Estimates for ideal, clean interfaces

Pnma SrIn2O4(001) on I4/mmm Ba2ZrS4(001)
functional: ML-r²SCAN+rVV10
work of separation (WoS): 0.99 J m⁻²

cubic ZrMo₂(110) grown on tetragonal TiAl(001)
functional: ML-r²SCAN+rVV10
work of separation (WoS): 4.44 J m⁻²